Values estimated by a neural network for possibly hypothetical materials

| Crystal | Functional | Remark | Effective gate work function φ_m,eff [eV] |
|---|---|---|---|
| CaHf gate electrode on Al2O3, interfacial oxygen 7 nm⁻² | ML-r²SCAN | a learned potential made the glass; this method failed a lab check | 3.1 |
| crystalline Ir3Ni on amorphous ZrO2 | ML-r²SCAN | a learned potential made the glass; this method failed a lab check | 4.9 |
| crystalline YZrN2 on amorphous ZrO2 | ML-r²SCAN | a learned potential made the glass; this method failed a lab check | 3.4 |
| Sb3Al gate electrode on HfO2, interfacial oxygen 7 nm⁻² | ML-r²SCAN | a learned potential made the glass; this method failed a lab check | 4.3 |
| largely disordered TiPt gate electrode on HfO2, interfacial oxygen 2 nm⁻² | ML-r²SCAN | a learned potential made the glass; this method failed a lab check | 3.9 |
| crystalline Hf3Pb gate electrode on Al2O3 | ML-r²SCAN | a learned potential made the glass; this method failed a lab check | 3.7 |
| ZnSr on amorphous HfO2 with 2 O/nm² between them | ML-r²SCAN | a learned potential made the glass; this method failed a lab check | 3.3 |
| largely disordered PdY gate electrode on Al2O3 | ML-r²SCAN | a learned potential made the glass; this method failed a lab check | 3.4 |
| V3Cr gate electrode on HfSiO4 | ML-r²SCAN | a learned potential made the glass; this method failed a lab check | 4.1 |
| Pd3Ba gate electrode on Al2O3 | ML-r²SCAN | a learned potential made the glass; this method failed a lab check | 3.7 |
| Fe3Os gate electrode on ZrO2 | ML-r²SCAN | a learned potential made the glass; this method failed a lab check | 4.4 |
| In3Au gate electrode on SiO2 | ML-r²SCAN | a learned potential made the glass; this method failed a lab check | 4.0 |
| crystalline Y on amorphous ZrO2 | ML-r²SCAN | a learned potential made the glass; this method failed a lab check | 3.5 |
| In3Mo gate electrode on Al2O3 | ML-r²SCAN | a learned potential made the glass; this method failed a lab check | 4.0 |
| V3Ir on amorphous SiO2 | ML-r²SCAN | a learned potential made the glass; this method failed a lab check | 4.1 |
| PtSn on amorphous Al2O3 with 4.5 O/nm² between them | ML-r²SCAN | a learned potential made the glass; this method failed a lab check | 5.4 |
| crystalline Ta3V gate electrode on ZrO2 | ML-r²SCAN | a learned potential made the glass; this method failed a lab check | 3.7 |
| Hf3Pt on amorphous HfSiO4 | ML-r²SCAN | a learned potential made the glass; this method failed a lab check | 3.9 |
| Be3Y on amorphous HfO2 | ML-r²SCAN | a learned potential made the glass; this method failed a lab check | 3.3 |
| Ru3Fe gate electrode on HfO2 | ML-r²SCAN | a learned potential made the glass; this method failed a lab check | 4.4 |
| PbTl gate electrode on HfO2 | ML-r²SCAN | a learned potential made the glass; this method failed a lab check | 4.0 |
| Co3Al on amorphous ZrO2 | ML-r²SCAN | a learned potential made the glass; this method failed a lab check | 4.1 |
| crystalline Bi3Ti gate electrode on Al2O3 | ML-r²SCAN | a learned potential made the glass; this method failed a lab check | 4.1 |
| crystalline VW gate electrode on HfO2 | ML-r²SCAN | a learned potential made the glass; this method failed a lab check | 3.9 |